## C2H6Se2 (C2/c)
ML-r²SCAN+rVV10 shifted to the HSE06 gap results
onset of direct absorption at 10 per μm: 3.53 eV

## trigonal MgLu$_2$Y$_6$Si$_2$S$_3$O$_{14}$ (P$\bar{3}$m1)
ML-r²SCAN shifted to the HSE06 gap results
onset of direct absorption at 10 per μm: 4.98 eV

## monoclinic C$_{38}$H$_{34}$Cd$_6$ (Pm)
ML-r²SCAN+rVV10 shifted to the HSE06 gap results
onset of direct absorption at 10 per μm: 2.60 eV

## triclinic C$_4$H$_{10}$InN$_3$O$_{12}$ (P$\bar{1}$)
ML-r²SCAN+rVV10 shifted to the HSE06 gap results
onset of direct absorption at 10 per μm: 5.84 eV

## Pr2RuO5 (P21/c)
ML-r²SCAN shifted to the HSE06 gap results
onset of direct absorption at 10 per μm: 2.31 eV

## C12H8Cr2Ag2O2 (P21/c)
ML-r²SCAN+rVV10 shifted to the HSE06 gap results
onset of direct absorption at 10 per μm: 3.18 eV

## BaAl12O19 (P63mc)
ML-r²SCAN shifted to the HSE06 gap results
onset of direct absorption at 10 per μm: 8.07 eV

## orthorhombic AgRbCl$_2$Br$_4$ (I222)
ML-r²SCAN shifted to the HSE06 gap+SOC results
onset of direct absorption at 10 per μm: 2.68 eV

## Y2AsH3 (C2/m)
ML-r²SCAN shifted to the HSE06 gap results
onset of direct absorption at 10 per μm: 1.87 eV

## ZnSeS (I-4m2)
ML-r²SCAN shifted to the HSE06 gap results
onset of direct absorption at 10 per μm: 3.04 eV

## CaZr(YO3)2 (R-3)
ML-r²SCAN shifted to the HSE06 gap results
onset of direct absorption at 10 per μm: 6.54 eV

## trigonal RuTlLiCl$_6$ (P312)
ML-r²SCAN+rVV10 shifted to the HSE06 gap results
onset of direct absorption at 10 per μm: 1.79 eV

## SrAl7GaTe9S4 (P-1)
ML-r²SCAN shifted to the HSE06 gap+SOC results
onset of direct absorption at 10 per μm: 3.24 eV

## orthorhombic Cu$_2$SrGeSe$_4$ (I222)
ML-r²SCAN shifted to the HSE06 gap results
onset of direct absorption at 10 per μm: 2.56 eV

## tetragonal PdYBaSbO$_5$ (P4mm)
ML-r²SCAN+U shifted to the HSE06 gap results
onset of direct absorption at 10 per μm: 2.88 eV

## Ag2Cr2O7 (P-1)
ML-r²SCAN shifted to the HSE06 gap results
onset of direct absorption at 10 per μm: 2.61 eV

## Cs2PtIn2O6 (I-4m2)
ML-r²SCAN shifted to the HSE06 gap results
onset of direct absorption at 10 per μm: 4.21 eV

## monoclinic Hg$_5$Sn$_3$Cu$_4$In$_6$I$_{20}$ (C2/m)
ML-r²SCAN+rVV10 shifted to the HSE06 gap results
onset of direct absorption at 10 per μm: 2.45 eV

## orthorhombic Cs$_2$CaN$_{12}$ (Pca2$_1$)
ML-r²SCAN shifted to the HSE06 gap results
onset of direct absorption at 10 per μm: 5.62 eV

## orthorhombic AlY$_3$Te$_6$ (Cmc2$_1$)
ML-r²SCAN+rVV10 shifted to the HSE06 gap results
onset of direct absorption at 10 per μm: 2.54 eV

## cubic CoHfLiGe (F$\bar{4}$3m)
ML-r²SCAN shifted to the HSE06 gap results
onset of direct absorption at 10 per μm: 2.55 eV

## orthorhombic Bi$_3$ReTe$_5$Cl$_{15}$ (Pnma)
ML-r²SCAN shifted to the HSE06 gap+SOC results
onset of direct absorption at 10 per μm: 2.45 eV

## NiScBr5 (C2/c)
ML-r²SCAN+U shifted to the HSE06 gap results
onset of direct absorption at 10 per μm: 3.73 eV

## C12H13ClO4 (P2/m)
ML-r²SCAN+rVV10 shifted to the HSE06 gap results
onset of direct absorption at 10 per μm: 4.04 eV

## tetragonal V$_2$ZnO$_4$ (I4$_1$/a)
ML-r²SCAN+U shifted to the HSE06 gap results
onset of direct absorption at 10 per μm: 3.23 eV

## triclinic ordered CaZr$_{0.25}$Ti$_{0.75}$GeO$_5$ (P$\bar{1}$)
ML-r²SCAN shifted to the HSE06 gap results
onset of direct absorption at 10 per μm: 5.22 eV

## triclinic Hg$_9$Sn$_8$Rb$_6$Se$_3$S$_{25}$ (P1)
ML-r²SCAN+rVV10 shifted to the HSE06 gap results
onset of direct absorption at 10 per μm: 3.33 eV

## monoclinic PdAg$_2$Rb$_2$F$_6$ (C2/m)
ML-r²SCAN+rVV10 shifted to the HSE06 gap results
onset of direct absorption at 10 per μm: 4.62 eV

## rhombohedral Ca$_2$PoO (R$\bar{3}$)
ML-r²SCAN shifted to the HSE06 gap+SOC results
onset of direct absorption at 10 per μm: 2.69 eV

## triclinic Al$_2$NaMgO$_8$ (P$\bar{1}$)
ML-r²SCAN+U shifted to the HSE06 gap results
onset of direct absorption at 10 per μm: 6.27 eV

## tetragonal C$_{12}$H$_{10}$CdN$_2$Se$_4$ (I4$_1$22)
ML-r²SCAN+rVV10 shifted to the HSE06 gap results
onset of direct absorption at 10 per μm: 3.58 eV

## RbTlBeBr4 (P21/m)
ML-r²SCAN shifted to the HSE06 gap+SOC results
onset of direct absorption at 10 per μm: 4.85 eV